Estimates for ideal, clean interfaces

We ran ML-estimated r²SCAN+rVV10 on WC-type ZrTe(10-10) deposited on hexagonal Re(10-10) and found that its work of separation per unit area is 1.96 J/m^2.
We ran ML-estimated r²SCAN+rVV10 on Fm-3m YB12(100) on P-3m1 Ag2BaS2(0001) (remark: this method failed a lab check: work of separation) and found that its work of separation per unit area is 0.92 J/m^2.
We ran ML-estimated r²SCAN+rVV10 on tetragonal Cr5B3(112) deposited on rutile-type RuO2(110) and found that its work of separation per unit area is 4.33 J/m^2.
We ran ML-estimated r²SCAN+rVV10 on rhombohedral ScCl3(0001) deposited on orthorhombic AlInN2(110) [wurtzite (10-10)] and found that its work of separation per unit area is 0.37 J/m^2.
We ran ML-estimated r²SCAN+rVV10 on Nb(110) bonded to B-ended MgB2(0001) (remark: this method has passed no lab check, and failed one on pairs that react) and found that its interface separation energy is 7.09 J/m^2.
When C2/m CuAl(001) on F-43m NbFeSb(110) is calculated with ML-estimated r²SCAN+rVV10 (remark: this method failed a lab check: work of separation), the work of separation per unit area is 2.61 J/m^2.
When rutile-type IrO2(100) deposited on tetragonal WSi2(110) is calculated with ML-estimated r²SCAN+rVV10, the work of separation per unit area is 3.36 J/m^2.
When hexagonal Co(0001) deposited on orthorhombic Ca3GeO(110) is calculated with ML-estimated r²SCAN+rVV10 (remark: this method failed a lab check: work of separation), the work of separation per unit area is 2.01 J/m^2.
When Fm-3m Pt(111) on R-3m RbHoSe2(10-14) is calculated with ML-estimated r²SCAN+rVV10 (remark: this method failed a lab check: work of separation), the work of separation per unit area is 1.44 J/m^2.
When cubic V3Ge(100) deposited on cubic ZrN(100) is calculated with ML-estimated r²SCAN+rVV10, the work of separation per unit area is 3.42 J/m^2.
We ran ML-estimated r²SCAN+rVV10 on hexagonal AuSn(10-11) deposited on tetragonal NdOBr(001) (remark: this method failed a lab check: work of separation) and found that its work of separation per unit area is 0.34 J/m^2.
When P-3m1 Ba5Nb4O15(0001) on R-3m Sb2Te3(0001) is calculated with ML-estimated r²SCAN+rVV10, the work of separation per unit area is 0.32 J/m^2.